{"formula": "Cu3Co/a-ZrO2 gate stack", "xc": "ML-r2SCAN", "remark": "a learned potential made the glass", "unrelaxed work of adhesion [J m⁻²]": 1.30}